Machine-learning estimates, not calculations

According to ML-estimated r2SCAN+rVV10, MgCu2(111) on top of Zr2Si(101) has a work of separation per unit area of 3.22 J m-2.